Machine-learning estimates, not calculations

tetragonal KAlF4(001) on top of InSe(0001) [P6_3/mmc] was studied in ML-estimated r2SCAN+rVV10, where its work of separation equals 0.1 J/m².
Within ML-estimated r2SCAN+rVV10, cubic Sr3SnO(100) on top of hexagonal ZrB2(11-20) is found to have a work of separation of 1.9 J/m².
W5Si3-type V5Si3(100) on top of hexagonal Re(0001) was studied in ML-estimated r2SCAN+rVV10, where its work of separation equals 5.3 J/m².
Within ML-estimated r2SCAN+rVV10, rhombohedral PdCoO2(01-12) on top of orthorhombic Zn2SnO4(100) [spinel (110)] (remark: this method failed a lab check: work of separation) is found to have a work of separation of 1.4 J/m².
Fm-3m AcH2(111) on Pm-3m Sr3SnO(100) was studied in ML-estimated r2SCAN+rVV10, where its work of separation equals 1.2 J/m².
I41md NbAs(001) on Pm-3m ScPt3(100) was studied in ML-estimated r2SCAN+rVV10, where its work of separation equals 4.4 J/m².
Within ML-estimated r2SCAN+rVV10, P4/mmm CoPt(001) on P-31c Ti6O(0001) is found to have a work of separation of 6 J/m².
tetragonal BaHfN2(001) on top of trigonal CaMg2Bi2(0001) was studied in ML-estimated r2SCAN+rVV10, where its work of separation equals 0.9 J/m².
Within ML-estimated r2SCAN+rVV10, cubic TmMg(110) on top of orthorhombic perovskite BaTiO3(100) (remark: this method failed a lab check: work of separation) is found to have a work of separation of 2.7 J/m².
cubic Fe(110) on top of cubic Nb3Pt(100) was studied in ML-estimated r2SCAN+rVV10, where its work of separation equals 4.5 J/m².
Pnma Cr3C2(101) on P4/mbm V3B2(100) was studied in ML-estimated r2SCAN+rVV10, where its work of separation equals 5.3 J/m².
Within ML-estimated r2SCAN+rVV10, cubic MnO(100) on top of tetragonal Cs2HgO2(001) is found to have a work of separation of 0.5 J/m².
hexagonal Hf(0001) on top of trigonal Li2CeP2(0001) was studied in ML-estimated r2SCAN+rVV10 (remark: this method failed a lab check: work of separation), where its work of separation equals 2 J/m².
Within ML-estimated r2SCAN+rVV10, hexagonal NiSb(0001) on top of rhombohedral KErS2(0001) (remark: this method failed a lab check: work of separation) is found to have a work of separation of 0.5 J/m².
Within ML-estimated r2SCAN+rVV10, orthorhombic PdSe2(001) on top of rhombohedral Cs2O(10-14) is found to have a work of separation of 0.6 J/m².
Within ML-estimated r2SCAN+rVV10, β-DyH2(111) on top of cubic Rb2S(110) (remark: this method failed a lab check: work of separation) is found to have a work of separation of 0.5 J/m².
cubic PtSn2(110) on top of trirutile MgSb2O6(001) was studied in ML-estimated r2SCAN+rVV10 (remark: this method failed a lab check: work of separation), where its work of separation equals 1.4 J/m².
P4/mmm TiAl(101) on P-6m2 WC(10-10) was studied in ML-estimated r2SCAN+rVV10, where its work of separation equals 4.7 J/m².
Within ML-estimated r2SCAN+rVV10, orthorhombic CrB(111) on top of NaCl-type TbAs(100) is found to have a work of separation of 2 J/m².
Within ML-estimated r2SCAN+rVV10, B2 TmTl(111) on top of cubic PrH2(111) is found to have a work of separation of 1.4 J/m².
cubic Mo3Si(100) on top of cubic BAs(100) was studied in ML-estimated r2SCAN+rVV10 (remark: this method failed a lab check: work of separation), where its work of separation equals 3.2 J/m².
Within ML-estimated r2SCAN+rVV10, hexagonal Be(0001) on top of orthorhombic Ti3B4(001) is found to have a work of separation of 3.3 J/m².
hexagonal NbN(10-12) on top of tetragonal Cu2ZnSnSe4(100) was studied in ML-estimated r2SCAN+rVV10 (remark: this method failed a lab check: work of separation), where its work of separation equals 2.5 J/m².
Within ML-estimated r2SCAN+rVV10, Pnma SrHfO3(010) on I-42m Cu2CdGeSe4(001) is found to have a work of separation of 0.9 J/m².